Calculated results with some random noise added

We ran approximate hybrid DFT (HSE06) on In on Hf's site next to Ti on Hf's site in monoclinic HfO2 (P21/c) and found that its (2−/−) CTL above the VBM is 4.51 eV.
We ran approximate hybrid DFT (HSE06) on a pair made of Cd at the Ga position and a Ga monovacancy (CdGa–VGa) in GaN (remark: Cd_Ga–v_Ga(0) can rearrange into a lower defect; the host may rearrange around Cd_Ga–v_Ga(0); Cd_Ga–v_Ga can rearrange into a lower defect) and found that its complex binding energy for Cd(Ga)⁻ + V(Ga)⁺ → (Cd(Ga)-V(Ga))⁰ (energy cost of separating the pair) is 0.97 eV.
When Si on C's site next to interstitial F in 4H-SiC (P63mc) is calculated with approximate hybrid DFT (HSE06), the (+/3+) CTL above the VBM is 0.2 eV.
We ran approximate hybrid DFT (HSE06) on Ge on Al's site next to interstitial H in alpha-Al2O3 (R-3c) and found that its complex binding energy for Ge(Al)⁰ + Hᵢ⁻ → (Ge(Al)-Hᵢ)⁻ (energy cost of separating the pair) is 1.52 eV.
We ran approximate DFT (r2SCAN) on Mg migration by the interstitial mechanism in AlN (P63mc) (wurtzite, charge +2) and found that its (0 0 1) in-plane migration barrier is 2.11 eV.
We ran approximate hybrid DFT (HSE06) on a pair made of Si at the Zr position and Ti at the Zr position (SiZr–TiZr) in monoclinic ZrO₂ (P2₁/c) and found that its (−/0) CTL above the VBM is 3.29 eV.
When a pair made of a substitutional C impurity and an interstitial N atom (C(Si)–Nᵢ) in Si is calculated with approximate hybrid DFT (HSE06), the complex binding energy for neutral pair from neutral constituents (energy cost of separating the pair) is 0.65 eV.